Predictions of a model fitted to DFT for possibly hypothetical materials (not first-principles results)

ML-r2SCAN+rVV10 run on B13C2(0001) on top of ZrIr3(111) (remark: this method failed a lab check) finished: separation work = 5.19 J/m²
ML-r2SCAN+rVV10 run on BiTaO4(110) on top of YVO4(100) (remark: this method failed a lab check) finished: separation work = 1.03 J/m²
ML-r2SCAN+rVV10 run on MgO(100) on top of GaF3(0001) (remark: this method failed a lab check) finished: separation work = 0.88 J/m²
ML-r2SCAN+rVV10 run on TiGe2(111) on top of TiSi(001), lattice match 2 (remark: this method failed a lab check) finished: separation work = 2.26 J/m²
ML-r2SCAN+rVV10 run on LaNbO4(010) on top of SrCaSn(001) (remark: this method failed a lab check) finished: separation work = 0.85 J/m²
ML-r2SCAN+rVV10 run on Pnnm Ti2Se(010) on I-42d AgGaTe2(101) (remark: this method failed a lab check) finished: separation work = 1.72 J/m²
ML-r2SCAN+rVV10 run on hexagonal MoS2(0001) on top of PtSi(011) (remark: this method failed a lab check) finished: separation work = 0.56 J/m²
ML-r2SCAN+rVV10 run on Fm-3m LuS(100) on Fm-3m SrF2(111) (remark: this method failed a lab check) finished: separation work = 0.65 J/m²
ML-r2SCAN+rVV10 run on Ti2O(01-11) on top of MgPdF6(01-12) (remark: this method failed a lab check) finished: separation work = 5.94 J/m²
ML-r2SCAN+rVV10 run on P-62m TaN(11-20) on Pmmn Cu3Ge(001) (remark: this method failed a lab check) finished: separation work = 1.54 J/m²
ML-r2SCAN+rVV10 run on K3P(0001) on top of Li3P(10-10), lattice match 2 (remark: this method failed a lab check) finished: separation work = 0.57 J/m²
ML-r2SCAN+rVV10 run on BaTe(100) on top of LiC(011) (remark: this method failed a lab check) finished: separation work = 0.37 J/m²